Compound	Symmetry	Case	Theory	Remark	Result
RaLa9Ge2S8	P4/nmm	(001) surface	an ML model of the study of adsorption in HSE06+D4 (starting from r²SCAN+rVV10's structures)	-	HSE06-D4 E_ad of H 0.1 eV
BAs(111)B/monoclinic HfO2(11-1) heterojunction	-	-	ML-r²SCAN+rVV10 with HSE06 band edges	-	valence band lineup (film measured from the substrate) 4.1 eV
LaYNiRh	Amm2, no. 38	-	ML-DFT (r2SCAN)	-	predicted band gap E_g 0.0 eV
amorphous 54HfO2–29WO3–13PbO–4TiO2 (mol%)	-	-	ML-DFT (r2SCAN)	a learned potential made the glass	total dielectric constant (electronic + ionic) 16
In0.9375Ga0.0625As0.5625P0.4375/In0.1875Al0.8125As0.3125Sb0.6875 heterojunction, pseudomorphic on GaSb(001)	-	-	ML-HSE06+SOC	this method failed a lab check	valence band lineup (first layer measured from the second layer) -0.2 eV
RuGa2(010)/Cs2PtC2(10-10) heterojunction	-	-	ML-r²SCAN+rVV10 with HSE06 band edges	-	valence band lineup (film measured from the substrate) 0.1 eV
TiPdPt2	Pmmn, no. 59	(001) facet	ML-DFT (r2SCAN)	-	E_surf 1.8 J/m2
RbMgZrAsSeS	R3m, no. 160	-	ML-DFT (r2SCAN)	-	conduction-band effective mass 0.6 m₀
NiF2	P4_2/mnm, no. 136	(110) facet, from the bulk band edges	ML-hybrid DFT (HSE06)	-	ionization potential (IP) 9.6 eV
RhGa–6H-SiC(000-1) interface	-	-	ML-DFT (r2SCAN)	-	specific interfacial energy 1.5 J/m2
amorphous 60.5Al2O3–31.9SiO2–7.6La2O3 (mol%)	-	-	ML-DFT (r2SCAN)	a learned potential made the glass	formation energy per atom -3.2 eV/atom
AgSi2BP4	I-42m, no. 121	-	ML-r²SCAN, quasi-harmonic to first order	-	mean linear thermal expansion coefficient at 300 K from r2SCAN 6 ×10⁻⁶ K⁻¹
amorphous Hf2P2O9 in contact with InGaAs2	-	-	ML-r²SCAN with hybrid band edges	a learned potential made the glass; this method failed a lab check	conduction band lineup (insulator measured from the semiconductor) 4.0 eV
Fe2O3	C2/m, no. 12	Mg substitutional on Fe (Mg_Fe)	ML-DFT (r2SCAN)	further charges may be stable	E(0/-) - E_VBM 0.6 eV
Ba3AgUS6	R-3c, no. 167	-	ML-r²SCAN+rVV10 and PBEsol+U	-	high-frequency dielectric constant 6.5
amorphous SiO2/HfO2 gate stack with 75% Pm–25% W oxide dipole layer	-	-	ML-DFT (r2SCAN)	a learned potential made the glass; this method failed a lab check; the HfO2 is largely crystalline	ΔVt -0.40 V
Co2MnGa(110)/Nb3S4(10-10) interface	-	-	ML-r²SCAN+rVV10	this method failed a lab check	separation work 2.1 J/m2
Ti6AgIn5	Cmmm, no. 65	(131) facet	ML-DFT (r2SCAN)	-	work function φ 4.2 eV
I4/mmm TiAl3(001) on Fm-3m BaO(100), fit 2	-	-	ML-r²SCAN+rVV10	this method failed a lab check	separation work 1.3 J/m2
Pd in Ta at 550 K	-	-	ML-DFT (r2SCAN)	-	Gibbs free energy of grain boundary segregation -0.5 eV
Dy3Si3Br5O8	Cm, no. 8	-	ML-DFT (r2SCAN)	4f levels left out	predicted band gap E_g 4.6 eV
Rb3YbLu2W6O24	Pmma, no. 51	-	ML-DFT (r2SCAN)	-	ε_s 17
BaCaMg8SiSn4	P63mc	-	ML-evGW0	-	predicted band gap E_g 0.6 eV
CaSi–diamond(100) interface	-	-	ML-DFT (r2SCAN)	-	specific interfacial energy 3.9 J/m2
Na2BaSiS4	I-42m, no. 121	-	ML-r²SCAN+rVV10	-	predicted band gap E_g 3.3 eV
SrTiO3/KTa0.25Nb0.75O3 heterojunction, pseudomorphic on Ba0.5Sr0.5TiO3(001)	-	-	an ML model of a dielectric-dependent hybrid+SOC	this method failed a lab check	valence band lineup (first layer measured from the second layer) 0.3 eV
C13H8F2As4S	C2/c, no. 15	-	ML-hybrid DFT (HSE06)	-	predicted band gap E_g 3.0 eV
Sn3GeTe4CCl8	I4mm, no. 107	-	ML-r²SCAN+rVV10	-	E_f -0.7 eV/atom
Al3BN4	Pc	at 300 K	ML-DFT (r2SCAN)	-	monoisotopic lattice thermal conductivity 65 W/mK
Mg2CaSe3	P-3m1, no. 164	calculated at 300 K	ML-r²SCAN+rVV10	-	monoisotopic lattice thermal conductivity 5 W/mK
amorphous In66Al28Si6 oxide	-	-	ML-DFT (r2SCAN)	a learned potential made the glass	total dielectric constant (electronic + ionic) 13
Ag2HgSiO4	Pc, no. 7	Br substitutional on O (Br_O)	ML-r²SCAN with HSE06 band edges	further charges may be stable	E(+/0) - E_VBM 1.4 eV